Q: What does ML-r2SCAN+rVV10 with HSE06 band edges give for BeSiN2(120) [Pna2_1]/GaN(10-10) [P6_3mc]?
A: The VBO (film − the substrate) is -0.77 eV.

Task: estimate the ML-r2SCAN+rVV10 with HSE06 band edges result for SrIn2O4(100) [Pnma]/GeS(001) [Pnma].
Answer: VBO (film − the substrate) -2.60 eV